Q: What does ML-r²SCAN give for Ca$_{2}$ScSbO$_{6}$ (Fm-3m)?
A: The valence-band hole effective mass is 1.6 m₀.

Task: estimate the ML-r²SCAN+rVV10 result for the (010) face of MgAl$_{2}$SnP$_{4}$ (Pc).
Answer: ionization potential (IP) 5.7 eV

Task: estimate the ML-r²SCAN result for Na$_{4}$Li$_{7}$ZnSn$_{4}$ (P-43m).
Answer: modulus of rigidity (G) 20 GPa

Task: estimate the ML-r²SCAN result for a-Co–Fe–B (69 at.% Co, 13 at.% Fe and 18 at.% B) (remark: a learned potential made the glass).
Answer: ρ 8.3 g cm⁻³

Q: What does ML-r²SCAN+rVV10 give for Ba4Ga4Sn2AsP3N16 (P3m1)?
A: The compression modulus is 112 GPa.

Q: What does ML-PBE0 give for K$_{3}$YI$_{6}$ (P2$_{1}$/c)?
A: The estimated E$_{g}$ is 5.1 eV.

Q: What does ML-r²SCAN with HSE06's shift give for melt-quenched amorphous La–Sb–Se (45 at.% La, 27 at.% Sb and 28 at.% Se) (remark: a learned potential made the glass; this method failed a lab check)?
A: The estimated optical band gap (Tauc) is 1.8 eV.

Task: estimate the ML-r²SCAN result for BiZnFeO$_{4}$ (Imma) (T = 300 K).
Answer: κ$_{L}$ (isotopically pure) 5 W/mK

Q: What does ML-r²SCAN give for a neutral Se vacancy (V$_{\mathrm{Se}}$) in PdNi$_{2}$Se$_{4}$ (C2/m) (μ_Se at the Se-rich limit)?
A: The formation energy is 1.2 eV.

Task: estimate the ML-r²SCAN result for an isolated Zr solute atom in Ti (Im-3m).
Answer: solution enthalpy referenced to the pure solute element 0.4 eV

Task: estimate the ML-r²SCAN+rVV10 result for Zr$_{2}$Nb$_{4}$In (P4/nmm).
Answer: estimated E$_{g}$ 0.0 eV

Q: What does ML-r²SCAN+rVV10 give for two-layer CuCl(OH) (remark: this method failed a lab check)?
A: The interlayer separation energy is 0.45 J/m^2.

Task: estimate the ML-r²SCAN result for Na$_{2}$CaCdH$_{12}$IrRu (P2) (T = 300 K).
Answer: κ$_{L}$ (isotopically pure) 2.1 W/mK

Task: estimate the ML-r²SCAN result for melt-quenched amorphous SiBiTiO$_{x}$ (Si:Bi:Ti = 62:19:19) (remark: a learned potential made the glass).
Answer: low-frequency dielectric constant 8

Task: estimate the ML-r²SCAN result for Al/Si site exchange in Co$_{2}$AlSi (P4/mmm) (charge: 0).
Answer: total energy change on exchanging the positions of two nearby atoms 0.1 eV

Task: estimate the ML-r²SCAN+rVV10 result for melt-quenched amorphous TeLaTiO$_{x}$ (Te:La:Ti = 49:33:18) (remark: a learned potential made the glass).
Answer: ρ 5.5 g cm⁻³